# Approximate values from a learned model for known or invented materials

ML-DFT (r2SCAN) predicts that Sc₆FeRh (Cmmm, No. 65) has an imaginary part of the interband dielectric function at 1 eV of 31.7.